Within ML-r²SCAN, the monoclinic In2Cu5S7(101) surface (C2, no. 5) is found to have an energy of hydrogen adsorption with the regularized-restored SCAN (r²SCAN) functional of -0.70 eV. Within ML-r2SCAN+rVV10, orthorhombic GaLaSr2Se5 (Cmc21, no. 36) (remark: without LO-TO splitting) is found to have a top zone-centre optical mode of 280 cm⁻¹. Within ML-r2SCAN+rVV10 with HSE06 band edges, Pmmn Cu3Al(100) on Fm-3m SrSe(100) (remark: this method failed a lab check) is found to have a φ_Bn of 1.09 eV. the GaP/AlP0.6875As0.3125 heterojunction on a (001) GaAs substrate was studied in ML-HSE06 + spin-orbit coupling (remark: this method failed a lab check), where its valence band lineup (GaP measured from AlAs0.3125P0.6875) equals 0.50 eV. Within ML-r²SCAN, the orthorhombic AlHo3C3(001) surface (Pnma, no. 62) is found to have a specific surface energy of 1.33 J m⁻². tetragonal AlFeCu2S4 (I-42m, no. 121) was studied in ML-HSE06, where its predicted E_g equals 1.38 eV. Within ML-r²SCAN, the Nb3Pt/InAlAs2 (110) interface is found to have an interface energy of 0.87 J m⁻². CaMnSc2O6 (C2/c) was studied in ML-r²SCAN, where its shear modulus G equals 59 GPa. Hf4ZnB12Pd (Pm) was studied in ML-r²SCAN, where its intraband plasma frequency equals 3.10 eV. amorphous Te-Se-Si (39 at.% Se and 15 at.% Si, balance Te) was studied in ML-r2SCAN+rVV10 (remark: a learned potential made the glass), where its material density equals 4.59 g cm⁻³. Ru solute in Al at 650 K was studied in ML-r²SCAN, where its ΔG_seg at grain boundaries equals -0.48 eV. Sn12Te4I3Br16Cl9 (P1) was studied in ML-r2SCAN+rVV10, where its E_f equals -0.79 eV/atom. Within ML-r²SCAN, Ta4ReRu (Cmmm) is found to have an intraband plasma frequency of 5.08 eV. A F-on-O substitution in monoclinic gallium tantalate (P2/c, no. 13) was studied in ML-r2SCAN with HSE06 band edges (remark: further charges may be stable), where its (0/+1) CTL above the VBM equals 4.52 eV. 1L-MoSe2 on a RuO2 (110) electrode was studied in ML-r2SCAN+rVV10, where its unrelaxed work of separation W_sep equals 0.42 J m⁻². Within ML-r²SCAN, tin dissolved at low concentration in bcc tungsten is found to have a solution energy relative to the elemental solute of 1.84 eV. Within ML-r2SCAN with hybrid band edges, the GaN–a-Be0.6La0.4O1.2 interface (remark: a learned potential made the glass; this method failed a lab check) is found to have a conduction band lineup (Be0.6La0.4O1.2 measured from GaN) of 2.01 eV. Within ML-HSE06, the rhombohedral NiGeO3(01-12) surface (R-3, no. 148) (from the bulk band edges) is found to have a valence band maximum below the vacuum level of 7.64 eV. triclinic Bi3Cr2LuS9 (P-1, no. 2) was studied in ML-r²SCAN (remark: without LO-TO splitting), where its top zone-centre optical mode equals 355 cm⁻¹. Within ML-r2SCAN+rVV10, P-copper tungsten sulfide is found to have a m_e* of 1.28 mₑ. Within ML-r2SCAN+rVV10 with HSE06 band edges, a Ca (100)/AlN (11-20) stack (remark: this method failed a lab check) is found to have a φ_Bn of 2.51 eV. Within ML-HSE06, a Ga-on-Sr substitution in monoclinic MgSrP3O2N5 (P21/c, no. 14) (remark: further charges may be stable) is found to have a (0/+1) CTL above the VBM of 2.10 eV. trigonal InAg6Ca2 (P-3m1, no. 164) was studied in ML-GGA-PBEsol, where its predicted E_g equals 0.00 eV. Within ML-HSE06 + spin-orbit coupling, Al0.75Ga0.25As0.5625Sb0.4375/In0.25Al0.625Ga0.125As0.375Sb0.625 on InP(001) (remark: this method failed a lab check) is found to have a conduction band lineup (In0.25Al0.625Ga0.125As0.375Sb0.625 measured from Al0.75Ga0.25As0.5625Sb0.4375) of 0.04 eV.